Neural-network predictions for real and hypothetical materials:

Calculations on WC(10-11) on top of K<sub>2</sub>MgH<sub>4</sub>(001) with ML-r²SCAN+rVV10 (remark: this method failed a lab check) yield a work of separation (WoS) of 1.1 J m-2.